| compound | symmetry | functional | mh [m0] |
|---|---|---|---|
| C7H7Cl2CuN7 | P-1 | ML-r²SCAN+rVV10 | 11.4 |
| TmNaSe2 | P-421m | ML-r²SCAN+rVV10 | 0.78 |